Ba<sub>2</sub>Mn(SeO<sub>3</sub>)<sub>2</sub>Cl<sub>2</sub> (Pnnm), absolute temperature 300 K by ML-r2SCAN+U => κ<sub>L</sub> (isotopically pure) 1.06 W/m-K